Estimated by a model fitted to DFT

| Compound | Space group | System | Functional | Remark | Result |
|---|---|---|---|---|---|
| tetragonal rutile SnO2 | - | Re on the Sn site next to the vanadium interstitial | ML-estimated DFT-HSE06 | shallow levels aren't counted | (+5/+6) charge transition level above the VBM 1 eV |
| α-Al2O3 | - | complex of C at an O site and Li at an Al site | estimated HSE06 | - | binding energy for C_O(-1) + Li_Al(-2) → C_O–Li_Al(-3) -1.32 eV |
| BeO | P63mc | interstitial Ru [+2], wurtzite | ML-predicted r2SCAN | - | kinetic barrier to long-range diffusion 2.23 eV |
| wurtzite AlN | - | Hf_Al-Mn_Al complex | surrogate HSE06 | - | binding energy (positive if they attract) (Fermi level at the conduction band's bottom) 0.4 eV |